Machine-learning estimates, not calculations

Ta(110) on a V-ended V$_3$Si(111) substrate by estimated r2SCAN+rVV10 (remark: this method has passed no lab check, and failed one on pairs that react) → interface separation energy 4.6 J/m^2
Zn(10$\bar{1}$0) (P6$_3$/mmc)/MoO$_3$(100) (Pnma) stack by estimated r2SCAN+rVV10 (remark: this method failed a lab check: work of separation) → work of separation per unit area 0.7 J/m^2
ZrB$_{12}$(110) (Fm$\bar{3}$m)/GeTe(11$\bar{2}$0) (R3m) stack by estimated r2SCAN+rVV10 (remark: this method failed a lab check: work of separation) → work of separation per unit area 1.6 J/m^2
Nb$_5$Si$_3$(101) (I4/mcm)/LaInO$_3$(110) (Pnma) stack by estimated r2SCAN+rVV10 (remark: this method failed a lab check: work of separation) → work of separation per unit area 2.7 J/m^2
P63/mmc Be(10-10) on Pnma PdGe(011) by estimated r2SCAN+rVV10 → work of separation per unit area 2.3 J/m^2
TaNi$_3$(001) (Pmmn)/TiRu(110) (Pm$\bar{3}$m) stack by estimated r2SCAN+rVV10 → work of separation per unit area 4.8 J/m^2
Ti$_3$AlN(100) (Pm$\bar{3}$m)/ZrB$_2$(10$\bar{1}$1) (P6/mmm) stack by estimated r2SCAN+rVV10 → work of separation per unit area 3.4 J/m^2
FeB(210) (Pnma)/Ge(100) (Fd$\bar{3}$m) stack by estimated r2SCAN+rVV10 (remark: this method failed a lab check: work of separation) → work of separation per unit area 2.3 J/m^2
I4/mmm Pa(110) on Pm-3n V3Si(100) by estimated r2SCAN+rVV10 → work of separation per unit area 3.9 J/m^2
Fddd TiGe2(111) on Pm-3m YPd3(100) by estimated r2SCAN+rVV10 → work of separation per unit area 3.1 J/m^2
VRh$_3$(100) (Pm$\bar{3}$m)/Cr$_3$C(011) (Pnma) stack by estimated r2SCAN+rVV10 → work of separation per unit area 5.4 J/m^2
Be(10$\bar{1}$1) (P6$_3$/mmc)/BPO$_4$(100) (I$\bar{4}$) stack by estimated r2SCAN+rVV10 (remark: this method failed a lab check: work of separation) → work of separation per unit area 0.5 J/m^2